Output of a DFT surrogate for materials that may not exist

We ran ML-r²SCAN+U shifted to the HSE06 gap on Sr2Al2O5 (Pbam) and found that its direct absorption onset at α = 1 μm⁻¹ is 5.27 eV.
When K3Y(AsO4)2 (P21/m) is calculated with ML-r²SCAN shifted to the HSE06 gap, the direct absorption onset at α = 1 μm⁻¹ is 6.42 eV.
We ran ML-r²SCAN+rVV10 shifted to the HSE06 gap on Y3Al2InSe9 (yttrium aluminum indium selenide) (P-1) and found that its direct absorption onset at α = 1 μm⁻¹ is 2.48 eV.
We ran ML-r²SCAN+rVV10 shifted to the HSE06 gap on C12H8N4O (Fdd2) and found that its direct absorption onset at α = 1 μm⁻¹ is 3.92 eV.
We ran ML-r²SCAN+rVV10 shifted to the HSE06 gap on Ag4TiHfTe3S3 (P-1) and found that its direct absorption onset at α = 1 μm⁻¹ is 1.53 eV.
When C9H12Cu2Y8O3 (P-1) is calculated with ML-r²SCAN+rVV10 shifted to the HSE06 gap, the direct absorption onset at α = 1 μm⁻¹ is 2.42 eV.
We ran ML-r²SCAN+rVV10 shifted to the HSE06 gap on (C8H6O4)(C4H4Ge2) (P-1) and found that its direct absorption onset at α = 1 μm⁻¹ is 4.31 eV.
We ran ML-r²SCAN shifted to the HSE06 gap on Cs6MgH8 (Fm-3m) and found that its direct absorption onset at α = 1 μm⁻¹ is 3.42 eV.
When La2NiPdO6 (P21/c) is calculated with ML-r²SCAN+U shifted to the HSE06 gap, the direct absorption onset at α = 1 μm⁻¹ is 2.98 eV.
We ran ML-r²SCAN shifted to the HSE06 gap on SrTiSb2O8 (P-3) and found that its direct absorption onset at α = 1 μm⁻¹ is 4.67 eV.
We ran ML-r²SCAN shifted to the HSE06 gap on RbHf2(AsO4)3 (R-3c) and found that its direct absorption onset at α = 1 μm⁻¹ is 7.02 eV.
We ran ML-r²SCAN+rVV10 shifted to the HSE06 gap on C14H18FeO (C2/c) and found that its direct absorption onset at α = 1 μm⁻¹ is 5.03 eV.